Estimates, from a fitted model

# ML-estimated bulk modulus [GPa]
YAl2Si4 is 85
Bi₂P₃S₉ is 25.6
KNiBr₃ is 19.5
Mg8O5 is 109
MnRh₂S₄ is 105
Mg₂BBrN₂ is 65
V₂W₅ (C2/m) is 276
strontium diboride (SrB₂) (I4/mmm) is 95